Machine-learning estimates, not calculations

When monoclinic CuAl(001)/hexagonal Re(10-11) is calculated with ML-estimated r²SCAN+rVV10, the work of separation per unit area is 4.16 J/m2.
When F-43m YNiBi(100) on P42/mnm SnO2(110) is calculated with ML-estimated r²SCAN+rVV10, the work of separation per unit area is 1.92 J/m2.
When a Sb(0001)/IrO2(100) stack is calculated with ML-estimated r²SCAN+rVV10 (remark: this method has passed no lab check, and failed one on pairs that react), the interface separation energy is 1.33 J/m2.
We ran ML-estimated r²SCAN+rVV10 on R-3m CdCN2(11-20) on Fm-3m CdF2(110) and found that its work of separation per unit area is 0.91 J/m2.
When hexagonal Tl(10-11)/cubic ZrO2(110) is calculated with ML-estimated r²SCAN+rVV10 (remark: this method failed a lab check: work of separation), the work of separation per unit area is 0.59 J/m2.
We ran ML-estimated r²SCAN+rVV10 on cubic ErMg(100)/rhombohedral SnSb2Te4(0001) (remark: this method failed a lab check: work of separation) and found that its work of separation per unit area is 2.5 J/m2.
When trigonal Zr5Te6(10-10)/cubic Th(111) is calculated with ML-estimated r²SCAN+rVV10, the work of separation per unit area is 1.68 J/m2.
When rhombohedral PdCoO2(01-15)/monoclinic SrBi2O4(100) is calculated with ML-estimated r²SCAN+rVV10 (remark: this method failed a lab check: work of separation), the work of separation per unit area is 0.84 J/m2.
We ran ML-estimated r²SCAN+rVV10 on orthorhombic VB(010)/cubic Cu3VS4(110) (remark: this method failed a lab check: work of separation) and found that its work of separation per unit area is 2.63 J/m2.
We ran ML-estimated r²SCAN+rVV10 on P-3m1 Sb2Te(0001) on I-42d AgGaTe2(110) (remark: this method failed a lab check: work of separation) and found that its work of separation per unit area is 0.23 J/m2.
We ran ML-estimated r²SCAN+rVV10 on orthorhombic LaRh(010)/cubic LaPt2(111) and found that its work of separation per unit area is 2.08 J/m2.
When cubic LiZnN(110)/monoclinic InTaO4(010) is calculated with ML-estimated r²SCAN+rVV10, the work of separation per unit area is 1.44 J/m2.
When tetragonal Hf2Si(211)/cubic TiTc(110) is calculated with ML-estimated r²SCAN+rVV10, the work of separation per unit area is 4.6 J/m2.
When a Na(110)/SrO(001) stack is calculated with ML-estimated r²SCAN+rVV10 (remark: this method failed a lab check: a work of adhesion's change between two substrates), the interface separation energy is 0.37 J/m2.
We ran ML-estimated r²SCAN+rVV10 on Fm-3m Rb2Te(111) on P-3m1 SrMg2N2(0001) and found that its work of separation per unit area is 0.38 J/m2.
We ran ML-estimated r²SCAN+rVV10 on Fm-3m Co2FeAl(110) on Fd-3m ZrMo2(110) and found that its work of separation per unit area is 4.17 J/m2.